1. (0001) Ce2TeS2 surface (P-3m1, No. 164): ML-r2SCAN+rVV10 IP 4.69 eV
2. (131) Rb5P2I2 surface (Cmce, No. 64): ML-r2SCAN+rVV10 IP 2.22 eV
3. Dy2O2(CO3) (I41/a), (100) surface: ML-r²SCAN (remark: 4f levels left out) IP 6.28 eV
4. Hg5ZnS6 (Cm), (010) surface: ML-r²SCAN IP 5.89 eV
5. (001) Bi2Ag2NaK3 surface (C2/m, No. 12): ML-r²SCAN IP 2.93 eV
6. (10-1) PaAgCaS4 surface (Imma, No. 74): ML-r2SCAN+rVV10 IP 5.64 eV
7. (010) PdCuSbS3 surface (P2_12_12_1, No. 19): ML-r2SCAN+rVV10 IP 5.42 eV
8. (010) As2SSe2 surface (P2_1/c, No. 14): ML-r²SCAN IP 5.55 eV
9. (001) K3NpO8 surface (P2/m, No. 10): ML-r²SCAN IP 4.67 eV
10. thorium germanate (ThGeO4) (P2_1/c, No. 14), (001) face: ML-r²SCAN IP 7.12 eV
11. dicesium disulfide (Cs2S2) (Immm, No. 71), (011) face: ML-r²SCAN IP 3.02 eV
12. AlSCl (I41/a), (100) surface: ML-r²SCAN IP 7.43 eV
13. (111) MgBeGe7Bi14S37 surface (Cmc2_1, No. 36): ML-r2SCAN+rVV10 IP 5.72 eV
14. sodium manganese trifluoride (NaMnF3) (R3c, No. 161), (10-14) face: ML-r2SCAN+U IP 5.62 eV
15. (211) TaCuAg2Se4 surface (P-42m, No. 111): ML-r²SCAN IP 4.91 eV
16. (11-20) Ba4CO6 surface (R-3c, No. 167): ML-r²SCAN IP 3.21 eV
17. (021) SnAg3CdUSmO9 surface (Pbca, No. 61): ML-r2SCAN+rVV10 (remark: 4f levels left out) IP 5.56 eV
18. (110) SnIn4S4 surface (P4_2/nmc, No. 137): ML-r²SCAN IP 5.42 eV
19. Hf2GeN4 (P31c), (0001) surface: ML-r²SCAN IP 6.25 eV
20. CsAs (P63mc), (11-20) surface: ML-r2SCAN+rVV10 IP 1.75 eV
21. HfSn3O5 (C2/m), (001) surface: ML-r²SCAN IP 5.01 eV
22. (121) W2GdTlO8 surface (I-4, No. 82): ML-r²SCAN IP 6.73 eV
23. Rb2ZrF6 (P-3m1), (0001) surface: ML-r²SCAN IP 8.42 eV
24. LiSrP (P63/mmc), (10-10) surface: ML-r²SCAN IP 3.22 eV
25. K2PbTi2O6 (I4/mmm), (101) surface: ML-r²SCAN IP 4.50 eV
26. Pb2Sb2O7 (P2/c), (100) surface: ML-r²SCAN IP 5.39 eV
27. (10-14) HfZn2GeO6 surface (R3, No. 146): ML-r2SCAN+rVV10 IP 6.78 eV
28. (110) CaSrS2 surface (Cmcm, No. 63): ML-r²SCAN IP 4.68 eV
29. (011) CuBiSe2 surface (Pnma, No. 62): ML-r²SCAN IP 4.74 eV
30. (111) NaRb2SbCl6 surface (Fm-3m, No. 225): ML-r2SCAN+rVV10 IP 5.36 eV
31. (101) CsTeH3 surface (P2_1/m, No. 11): ML-r2SCAN+rVV10 IP 4.57 eV
32. (20-1) NiU3Ba2B2O14 surface (Cm, No. 8): ML-r2SCAN+U IP 4.61 eV